Rough figures, taken from calculations and perturbed at random

* HfO2, interstitial Ni in charge state 0, monoclinic: approximate r2SCAN migration energy (within the (1 0 0) plane) 1.48 eV